These calculated values have been blurred a little, so none is exact

{"compound": "Ge (germanium)", "system": "P_Ge–Ga_Ge complex", "method": "approximate HSE06", "binding energy E_b (Fermi energy at mid-gap, energy cost of separating the pair) [eV]": 0.43}
{"compound": "α-quartz SiO2", "space_group": "P3221", "system": "C on O's site next to C on O's site", "method": "approximate HSE06", "remark": "C_O–C_O(-2) has rearranged away from the named sites", "binding energy E_b ((C_O-C_O)²⁻ from C_O¹⁻ + C_O¹⁻, energy cost of separating the pair) [eV]": 1.92}
{"compound": "diamond cubic Si", "space_group": "Fd-3m", "system": "Au on Si's site next to interstitial Fe", "method": "approximate HSE06", "binding energy E_b ((Au_Si-Feᵢ)¹⁻ from Au_Si¹⁻ + Feᵢ⁰, energy cost of separating the pair) [eV]": 0.89}
{"compound": "GaAs (gallium(III) arsenide)", "system": "S_As–C_As complex", "method": "approximate HSE06", "binding energy E_b ((C_As-S_As)⁰ from C_As¹⁻ + S_As¹⁺, energy cost of separating the pair) [eV]": 0.21}
{"compound": "α-aluminium oxide", "space_group": "R3̄c, #167", "system": "N_O–Ca_Al complex", "method": "approximate HSE06", "remark": "Ca_Al–N_O(+4) can rearrange into a lower defect; Ca_Al–N_O(+4) may not be converged; the host may rearrange around Ca_Al–N_O(+4)", "binding energy E_b ((Ca_Al-N_O)⁴⁺ from Ca_Al¹⁺ + N_O³⁺, energy cost of separating the pair) [eV]": 2.26}
{"compound": "GaN (gallium(III) nitride)", "system": "Sc_Ga–Li_Ga complex", "method": "approximate HSE06", "binding energy E_b ((Li_Ga-Sc_Ga)¹⁻ from Li_Ga¹⁻ + Sc_Ga⁰, energy cost of separating the pair) [eV]": -0.08}
{"compound": "baddeleyite (zirconium oxide)", "system": "Ta_Zr–Ca_Zr complex", "method": "approximate HSE06", "remark": "the host may rearrange around Ca_Zr–Ta_Zr(+1); the host may rearrange around Ca_Zr(0)", "binding energy E_b ((Ca_Zr-Ta_Zr)¹⁺ from Ca_Zr⁰ + Ta_Zr¹⁺, energy cost of separating the pair) [eV]": 0.19}
{"compound": "monoclinic hafnium dioxide", "system": "S_O–Mg_Hf complex", "method": "approximate HSE06", "binding energy E_b ((Mg_Hf-S_O)²⁻ from Mg_Hf²⁻ + S_O⁰, energy cost of separating the pair) [eV]": 1.68}
{"compound": "α-stannous oxide", "system": "Hᵢ–Na_Sn complex", "method": "approximate HSE06", "binding energy E_b (Fermi energy at mid-gap, energy cost of separating the pair) [eV]": 0.7}
{"compound": "C", "space_group": "Fd-3m", "system": "Mg on C's site next to a vacancy of C", "method": "approximate HSE06", "binding energy E_b ((Mg_C-V_C)⁰ from Mg_C⁰ + V_C⁰, energy cost of separating the pair) [eV]": 9.11}
{"compound": "h-boron nitride", "space_group": "P6₃/mmc, #194", "system": "Hᵢ–O_N complex", "method": "approximate HSE06", "binding energy E_b (neutral pair from neutral constituents, energy cost of separating the pair) [eV]": 4.41}
{"compound": "2H-molybdenum(IV) sulfide", "space_group": "P6₃/mmc, #194", "system": "V_Mo–Ta_Mo complex", "method": "approximate HSE06", "binding energy E_b ((Ta_Mo-V_Mo)¹⁻ from Ta_Mo¹⁻ + V_Mo⁰, energy cost of separating the pair) [eV]": 0.18}
{"compound": "wurtzite AlN", "space_group": "P63mc", "system": "Ca on Al's site next to a vacancy of Al", "method": "approximate HSE06", "remark": "Ca_Al–v_Al(-4) may not be converged; Ca_Al–v_Al can rearrange into a lower defect; v_Al can rearrange into a lower defect", "binding energy E_b ((Ca_Al-V_Al)⁴⁻ from Ca_Al¹⁻ + V_Al³⁻, energy cost of separating the pair) [eV]": -0.09}
{"compound": "hexagonal lanthanum(III) oxide", "system": "Ge_La–Ge_La complex", "method": "approximate HSE06", "binding energy E_b ((Ge_La-Ge_La)⁰ from Ge_La¹⁻ + Ge_La¹⁺, energy cost of separating the pair) [eV]": 1.06}
{"compound": "ZnO (zinc(II) oxide)", "system": "V_Zn–F_O complex", "method": "approximate HSE06", "binding energy E_b (Fermi energy at mid-gap, energy cost of separating the pair) [eV]": 1.38}
{"compound": "4H-silicon carbide", "space_group": "P6₃mc, #186", "system": "P_C–B_C complex", "method": "approximate HSE06", "binding energy E_b ((B_C-P_C)⁰ from B_C¹⁻ + P_C¹⁺, energy cost of separating the pair) [eV]": 0.61}
{"compound": "HfZrO4", "space_group": "Pc", "system": "N on O's site next to a vacancy of O, an ordered alloy", "method": "approximate HSE06", "remark": "a level of N_O–v_O may be missing", "binding energy E_b ((N_O-V_O)¹⁻ from N_O¹⁻ + V_O⁰, energy cost of separating the pair) [eV]": 0.09}
{"compound": "bixbyite indium sesquioxide", "space_group": "Ia3̄, #206", "system": "Mo_In–Al_In complex", "method": "approximate HSE06", "binding energy E_b (Fermi level at the host's own trapped hole's level, energy cost of separating the pair) [eV]": -0.05}
{"compound": "MgO", "space_group": "Fm-3m", "system": "F on O's site next to Ti on Mg's site", "method": "approximate HSE06", "binding energy E_b (Fermi energy at the conduction band edge, energy cost of separating the pair) [eV]": 0.35}
{"compound": "InGaZnO₄ (IGZO)", "space_group": "P2/m, #10", "system": "Oᵢ–Al_Zn complex, alloy with ordered site occupancy", "method": "approximate HSE06", "binding energy E_b ((Al_Zn-Oᵢ)¹⁻ from Al_Zn¹⁺ + Oᵢ²⁻, energy cost of separating the pair) [eV]": 1.39}
{"compound": "rhombohedral lanthanum aluminum oxide", "space_group": "R3̄c, #167", "system": "V_La–N_O complex", "method": "approximate HSE06", "binding energy E_b ((N_O-V_La)¹⁺ from N_O³⁺ + V_La²⁻, energy cost of separating the pair) [eV]": 3.89}
{"compound": "zircon (ZrSiO₄)", "system": "P_Si–La_Zr complex", "method": "approximate HSE06", "binding energy E_b (neutral pair from neutral constituents, energy cost of separating the pair) [eV]": 6.84}
{"compound": "CdTe (cadmium telluride)", "system": "Ga_Cd–Ag_Cd complex", "method": "approximate HSE06", "binding energy E_b (neutral pair from neutral constituents, energy cost of separating the pair) [eV]": 1.85}
{"compound": "β-Si3N4", "space_group": "P63/m", "system": "P on Si's site next to a vacancy of Si", "method": "approximate HSE06", "remark": "the host may rearrange around P_Si–v_Si(+1); P_Si–v_Si can rearrange into a lower defect; v_Si can rearrange into a lower defect", "binding energy E_b ((P_Si-V_Si)¹⁺ from P_Si¹⁺ + V_Si⁰, energy cost of separating the pair) [eV]": 0.38}
{"compound": "fluorite calcium fluoride", "system": "V_Ca–Y_Ca complex", "method": "approximate HSE06", "remark": "the host may rearrange around Y_Ca–v_Ca(+1); the host may rearrange around v_Ca(0)", "binding energy E_b ((Y_Ca-V_Ca)¹⁺ from Y_Ca¹⁺ + V_Ca⁰, energy cost of separating the pair) [eV]": 0.68}
{"compound": "monoclinic gallia", "system": "N_O–Fe_Ga complex", "method": "approximate HSE06", "remark": "the host may rearrange around Fe_Ga–N_O(+5); Fe_Ga–N_O(+5) may not be converged", "binding energy E_b ((Fe_Ga-N_O)⁵⁺ from Fe_Ga¹⁺ + N_O⁴⁺, energy cost of separating the pair) [eV]": -0.48}
{"compound": "zinc blende GeSi", "system": "Hᵢ–B_Ge complex, alloy with ordered site occupancy", "method": "approximate HSE06", "binding energy E_b ((B_Ge-Hᵢ)⁰ from B_Ge¹⁻ + Hᵢ¹⁺, energy cost of separating the pair) [eV]": 0.66}
{"compound": "InP (indium(III) phosphide)", "system": "V_P–Mg_In complex", "method": "approximate HSE06", "binding energy E_b ((Mg_In-V_P)⁰ from Mg_In¹⁻ + V_P¹⁺, energy cost of separating the pair) [eV]": 0.37}
{"compound": "C-type yttrium(III) oxide", "system": "Oᵢ–F_O complex", "method": "approximate HSE06", "remark": "F_O–O_i(-1) has rearranged away from the named sites", "binding energy E_b ((F_O-Oᵢ)¹⁻ from F_O¹⁺ + Oᵢ²⁻, energy cost of separating the pair) [eV]": 1.01}
{"compound": "ZnTe (zinc telluride)", "system": "V_Zn–N_Te complex", "method": "approximate HSE06", "remark": "N_Te–v_Zn can rearrange into a lower defect", "binding energy E_b ((N_Te-V_Zn)²⁻ from N_Te¹⁻ + V_Zn¹⁻, energy cost of separating the pair) [eV]": 0.14}